Surrogate-model predictions

We ran ML-estimated r2SCAN+rVV10 on a film of orthorhombic ScGe2(010) on cubic HfMo2(110) and found that its work of separation is 4.33 J/m². We ran ML-estimated r2SCAN+rVV10 on a film of tetragonal CuInTe2(110) on cubic ScNiBi(110) and found that its work of separation is 1.68 J/m². When Pm-3m ErMg(111) on Im-3m Li(110) is calculated with ML-estimated r2SCAN+rVV10, the work of separation is 1.54 J/m². We ran ML-estimated r2SCAN+rVV10 on a film of cubic LuPd(111) on trigonal CaMg2Sb2(10-11) (remark: this method failed a lab check: work of separation) and found that its work of separation is 1.56 J/m². We ran ML-estimated r2SCAN+rVV10 on a film of cubic CaTe(100) on tetragonal CuPN2(101) and found that its work of separation is 1.67 J/m². We ran ML-estimated r2SCAN+rVV10 on a film of tetragonal Zn3P2(001) on orthorhombic CoAsS(010) and found that its work of separation is 0.89 J/m². When a film of hexagonal YCu5(0001) on cubic ThN(100) is calculated with ML-estimated r2SCAN+rVV10, the work of separation is 2.15 J/m². When Pnnm FeAs2(010) on Pnma LaGaO3(100) is calculated with ML-estimated r2SCAN+rVV10, the work of separation is 0.56 J/m². When a film of monoclinic MgWO4(010) on cubic ErAuSn(110) is calculated with ML-estimated r2SCAN+rVV10, the work of separation is 1.07 J/m². When a film of orthorhombic ZrSi2(001) on cubic YZn(100) is calculated with ML-estimated r2SCAN+rVV10, the work of separation is 2.61 J/m². We ran ML-estimated r2SCAN+rVV10 on a film of cubic TaN(100) on monoclinic Ca3WO6(010) (remark: this method failed a lab check: work of separation) and found that its work of separation is 2.21 J/m². We ran ML-estimated r2SCAN+rVV10 on V(110) on a Ru-terminated RuSi(111) (caesium chloride type) substrate (remark: this method has passed no lab check, and failed one on pairs that react) and found that its work of separation is 4.88 J/m². We ran ML-estimated r2SCAN+rVV10 on a film of cubic VTc(100) on orthorhombic Sr3As4(110) (remark: this method failed a lab check: work of separation) and found that its work of separation is 3.42 J/m². We ran ML-estimated r2SCAN+rVV10 on a film of orthorhombic BaTiO3(100) on orthorhombic BaZnF4(010) and found that its work of separation is 1.02 J/m². We ran ML-estimated r2SCAN+rVV10 on Immm Nb3B4(001) on F-43m Li2AgSb(110) (remark: this method failed a lab check: work of separation) and found that its work of separation is 2.27 J/m². When I4/mmm Mn3Ga(001) on Pm-3m MgAg(100) is calculated with ML-estimated r2SCAN+rVV10, the work of separation is 2.37 J/m². When a film of cubic PtIn2(111) on cubic CdTe(111)A is calculated with ML-estimated r2SCAN+rVV10 (remark: this method failed a lab check: work of separation), the work of separation is 0.89 J/m². We ran ML-estimated r2SCAN+rVV10 on a film of rhombohedral HgIn(11-20) on cubic MgCu2(111) and found that its work of separation is 2 J/m². When a film of tetragonal In(001) on trigonal Te(10-10) is calculated with ML-estimated r2SCAN+rVV10 (remark: this method failed a lab check: work of separation), the work of separation is 0.58 J/m². We ran ML-estimated r2SCAN+rVV10 on a film of rhombohedral NaBiO3(0001) on rhombohedral Sr3P2O8(0001) and found that its work of separation is 1.36 J/m². We ran ML-estimated r2SCAN+rVV10 on a film of orthorhombic FeAl6(001) on cubic GeTe(111) (remark: this method failed a lab check: work of separation) and found that its work of separation is 1.43 J/m². When Pnma FeB(001) on Pm-3m KMgF3(110) is calculated with ML-estimated r2SCAN+rVV10 (remark: this method failed a lab check: work of separation), the work of separation is 0.64 J/m². When a film of orthorhombic AuSn4(010) on cubic SrMg(100) is calculated with ML-estimated r2SCAN+rVV10, the work of separation is 1.58 J/m². We ran ML-estimated r2SCAN+rVV10 on a film of cubic PtSn2(111) on cubic Ge(110) (remark: this method failed a lab check: work of separation) and found that its work of separation is 1.33 J/m². We ran ML-estimated r2SCAN+rVV10 on a film of cubic CdF2(111) on tetragonal ScPO4(100) and found that its work of separation is 0.95 J/m². When a film of orthorhombic Ag2GeS3(100) on cubic PbTe(110) is calculated with ML-estimated r2SCAN+rVV10, the work of separation is 0.43 J/m². When a film of hexagonal BaAgSb(0001) on cubic CdF2(111) is calculated with ML-estimated r2SCAN+rVV10, the work of separation is 0.6 J/m². We ran ML-estimated r2SCAN+rVV10 on a film of tetragonal Zr3Si(100) on orthorhombic BaCO3(101) (remark: this method failed a lab check: work of separation) and found that its work of separation is 1.24 J/m². We ran ML-estimated r2SCAN+rVV10 on P63/mmc CrSb(10-10) on R-3m B(11-20) (remark: this method failed a lab check: work of separation) and found that its work of separation is 1.85 J/m². We ran ML-estimated r2SCAN+rVV10 on R-3 Mo3Te4(10-11) on R-3c Ga2O3(01-12) (remark: this method failed a lab check: work of separation) and found that its work of separation is 0.7 J/m². We ran ML-estimated r2SCAN+rVV10 on a film of trigonal GeO2(10-11) on cubic Na2Te(110) and found that its work of separation is 1.23 J/m². We ran ML-estimated r2SCAN+rVV10 on a film of cubic Sc3InN(100) on cubic TaC(100) and found that its work of separation is 3.92 J/m².